| Formula | Space group | Functional | Resistivity at 300 K [μΩ cm] |
|---|---|---|---|
| NdMnIn2 | Cmcm, #63 | ML-r2SCAN | 54 |
| Y4CoP | P4/mcc, #124 | ML-r2SCAN | 139 |
| BaW2ReN6 | Amm2, #38 | ML-r2SCAN | 149 |
| SrSb4O6 | P4/mmm, #123 | ML-r2SCAN | 53 |
| Sc5MgIn6 | Immm, #71 | ML-PBEsol + spin-orbit coupling | 26.5 |
| Al3CuNi3Sn | I4mm | ML-r2SCAN | 10.2 |
| Sr11ZnNi3Hg2 | Cmmm, #65 | ML-PBEsol | 75 |
| Ag2Te3Pd3Pt | Pmm2 | ML-PBEsol + spin-orbit coupling | 39.8 |
| Hf4C2NCl2 | P-3m1, #164 | ML-r2SCAN | 43.0 |
| Mn6Si24Ni15BiSb2 | C2, #5 | ML-r2SCAN | 58 |
| ZnAl | P4/mmm, #123 | ML-r2SCAN | 4.00 |
| Ta3Zn | P4/nmm, #129 | ML-r2SCAN | 30.5 |
| HoIrSn | P-62m, #189 | ML-r2SCAN | 55 |
| Au6AlSn | R-3m, #166 | ML-r2SCAN | 17.4 |
| YTb2C2 | P4/mbm, #127 | ML-r2SCAN | 85 |
| TiVW4Re2 | P-6m2, #187 | ML-r2SCAN | 11.1 |
| BaPd2 | Fd-3m | ML-r2SCAN | 29.9 |
| ScGa3N2 | P42/mnm, #136 | ML-PBEsol | 21.6 |
| HfAu2 | P63/mmc | ML-r2SCAN | 48 |
| YPdSb | P-6m2, #187 | ML-r2SCAN | 39.5 |
| SiGe8 | I4/mmm, #139 | ML-PBEsol | 18.3 |
| Ca2Yb3Y2P5Pt3 | P-6m2, #187 | ML-r2SCAN | 48 |
| AlTaN2 | P3m1, #156 | ML-r2SCAN | 31.4 |
| VPd5Al2 | P4/mmm, #123 | ML-r2SCAN | 28.7 |
| HfSc6VN2 | C2/m | ML-r2SCAN | 122 |
| Mg2LaSi | P63/mmc | ML-r2SCAN | 58 |
| NaPtGa2Nb4 | R-3m, #166 | ML-r2SCAN | 73 |
| AlGa3 | Immm, #71 | ML-r2SCAN | 8.3 |
| Hf2BeC2 | R3m, #160 | ML-r2SCAN | 11.4 |
| HfGeTe | P4/nmm | ML-r2SCAN | 18.3 |
| SrLa6Co9Rh | Immm, #71 | ML-r2SCAN | 101 |
| PdAl2 | Fm-3m | ML-r2SCAN | 6.3 |